Machine-learning estimates, not calculations

Calculations on the Cmc21 Bi2SiO5(110)/Pnma YF3(010) interface with ML-r²SCAN+rVV10 yield a work of separation of 0.28 J/m².
Calculations on Fm-3m Cu(111) on P21212 Pd7Se4(010) with ML-r²SCAN+rVV10 yield a work of separation of 2.55 J/m².
Calculations on Cu3Au(111) on SrMoO3(110) (cubic perovskite structure) with ML-r²SCAN+rVV10 (remark: this method has passed no lab check, and failed one on pairs that react) yield a work of separation of 1.42 J/m².
With ML-r²SCAN+rVV10, we obtain for the R-3c Ni3C(10-14)/C2/m NbAs2(10-1) interface a work of separation of 3.1 J/m².
Calculations on the P4/mmm CoPt(100)/Pnma Ru2Si(100) interface with ML-r²SCAN+rVV10 yield a work of separation of 5.01 J/m².
With ML-r²SCAN+rVV10, we obtain for the Fm-3m Co2MnSi(110)/P42/mnm MoO2(100) interface a work of separation of 1.65 J/m².
Calculations on the Fm-3m InTe(111)/Pa-3 PdAs2(111) interface with ML-r²SCAN+rVV10 yield a work of separation of 1.45 J/m².
Calculations on the Fd-3m LaPt2(100)/Fd-3m ZnAl2O4(100) interface with ML-r²SCAN+rVV10 (remark: this method failed a lab check: work of separation) yield a work of separation of 3.08 J/m².
With ML-r²SCAN+rVV10, we obtain for the P63/mmc CuS(0001)/P-3m1 MgCl2(0001) interface (remark: this method failed a lab check: work of separation) a work of separation of 0.4 J/m².
With ML-r²SCAN+rVV10, we obtain for Fm-3m Fe3Al(100) on Pa-3 CuS2(100) a work of separation of 3.99 J/m².
Calculations on the Im-3m Na(110)/Pm-3m TmAu(111) interface with ML-r²SCAN+rVV10 yield a work of separation of 1.11 J/m².
With ML-r²SCAN+rVV10, we obtain for the Aem2 Ta3S2(010)/P4/nmm CuMnAs(001) interface a work of separation of 1.17 J/m².
With ML-r²SCAN+rVV10, we obtain for the Ibam V6Si5(110)/F-43m BeS(110) interface (remark: this method failed a lab check: work of separation) a work of separation of 0.95 J/m².
With ML-r²SCAN+rVV10, we obtain for the P4/mmm BaNb4O6(001)/Fm-3m TiC(100) interface a work of separation of 2.81 J/m².
With ML-r²SCAN+rVV10, we obtain for Pm-3m RuAl(100) on R-3m NiCl2(0001) (remark: this method failed a lab check: work of separation) a work of separation of 0.91 J/m².
Calculations on LiGaO2(100) covered by La(001) with ML-r²SCAN+rVV10 (remark: this method failed a lab check: a work of adhesion's change between two substrates) yield a work of separation of 2.48 J/m².